crystal; symmetry; theory; bulk modulus [GPa]
Er4Os7Ge6; Im-3m; ML-DFT-r2SCAN; 185